Estimates for ideal, clean interfaces

{"compound": "P6_3/mmc rhenium(10-10)/P4/mmm Ba2Nb5O9(001) junction", "method": "ML-r²SCAN+rVV10", "work of separation W_sep [J/m²]": 1.98}
{"compound": "Fm-3m lanthanum(100)/P-62m tantalum nitride (10-10) junction", "method": "ML-r²SCAN+rVV10", "work of separation W_sep [J/m²]": 3.64}
{"compound": "Pm-3m TbMg(111) on Pnma TcP3(100)", "method": "ML-r²SCAN+rVV10", "remark": "this method failed a lab check: work of separation", "work of separation W_sep [J/m²]": 2.92}
{"compound": "strontium(111)/nickel monosilicide (011) interface", "method": "ML-r²SCAN+rVV10", "remark": "this method has passed no lab check, and failed one on pairs that react", "work of separation W_sep [J/m²]": 2.23}
{"compound": "R-3m Bi(0001) on Pm-3m KMgH3(110)", "method": "ML-r²SCAN+rVV10", "remark": "this method failed a lab check: work of separation", "work of separation W_sep [J/m²]": 0.28}
{"compound": "TiAl(101) on TaN-ended TaN(11−21) (ε-TaN structure)", "method": "ML-r²SCAN+rVV10", "remark": "this method has passed no lab check, and failed one on pairs that react", "work of separation W_sep [J/m²]": 3.24}
{"compound": "P4/mmm titanium aluminide (101)/P4_2/mnm iridium oxide (110) junction", "method": "ML-r²SCAN+rVV10", "work of separation W_sep [J/m²]": 4.69}
{"compound": "P4/mbm Nb3Si2(110)/Fd-3m PrPt2(111) junction", "method": "ML-r²SCAN+rVV10", "work of separation W_sep [J/m²]": 3.77}
{"compound": "Fd-3m SrPd2(100)/P2_1/c tricalcium tungstate (010) junction", "method": "ML-r²SCAN+rVV10", "remark": "this method failed a lab check: work of separation", "work of separation W_sep [J/m²]": 1.33}
{"compound": "Fm-3m indium monotelluride (100)/P4/nmm HfSiS(001) junction", "method": "ML-r²SCAN+rVV10", "work of separation W_sep [J/m²]": 0.34}
{"compound": "Fd-3m LuIr2(111) on I4/mmm TiAl3(001)", "method": "ML-r²SCAN+rVV10", "work of separation W_sep [J/m²]": 4.7}
{"compound": "P6_3/mmc Ta2GaC(0001)/P6/mmm tantalum diboride (10-11) junction", "method": "ML-r²SCAN+rVV10", "work of separation W_sep [J/m²]": 4.74}
{"compound": "P4/mbm V3B2(110)/P6_3/mmc potassium antimonide (0001) junction", "method": "ML-r²SCAN+rVV10", "remark": "this method failed a lab check: work of separation", "work of separation W_sep [J/m²]": 0.98}
{"compound": "Fm-3m ThGe(100)/Fd-3m LaRh2(100) junction", "method": "ML-r²SCAN+rVV10", "work of separation W_sep [J/m²]": 2.75}
{"compound": "Pm-3m NbRh3(100) on Pm-3m LuMg(100)", "method": "ML-r²SCAN+rVV10", "work of separation W_sep [J/m²]": 4.61}
{"compound": "Cmcm InI(001) on Pnnm OsSb2(110)", "method": "ML-r²SCAN+rVV10", "work of separation W_sep [J/m²]": 0.81}
{"compound": "P6_422 tantalum disilicide (10-10)/Fm-3m lead telluride (100) junction", "method": "ML-r²SCAN+rVV10", "remark": "this method failed a lab check: work of separation", "work of separation W_sep [J/m²]": 1.4}
{"compound": "P6_3/mmc PtSb(10-10)/Fm-3m barium magnesium tungstate (100) junction", "method": "ML-r²SCAN+rVV10", "remark": "this method failed a lab check: work of separation", "work of separation W_sep [J/m²]": 0.75}
{"compound": "P-43m copper niobium selenide (100)/P-43m copper vanadium selenide (100) junction", "method": "ML-r²SCAN+rVV10", "work of separation W_sep [J/m²]": 1.26}
{"compound": "P-3m1 titanium ditelluride (0001)/R-3m NaHoS2(10-11) junction", "method": "ML-r²SCAN+rVV10", "remark": "this method failed a lab check: work of separation", "work of separation W_sep [J/m²]": 0.25}
{"compound": "Pm-3m NdZn(100)/P6_3/mmc dysprosium(0001) junction", "method": "ML-r²SCAN+rVV10", "work of separation W_sep [J/m²]": 2.42}
{"compound": "P63/mmc Zr3Al3C5(0001) on P6322 Ni3N(10-11)", "method": "ML-r²SCAN+rVV10", "work of separation W_sep [J/m²]": 4.12}
{"compound": "I4_1/amd scandium phosphate (100)/I-42m copper cadmium tin sulfide (103) junction", "method": "ML-r²SCAN+rVV10", "work of separation W_sep [J/m²]": 0.31}
{"compound": "Pnna BiTaO4(010) on Fd-3m ZnAl2O4(111)", "method": "ML-r²SCAN+rVV10", "work of separation W_sep [J/m²]": 2.56}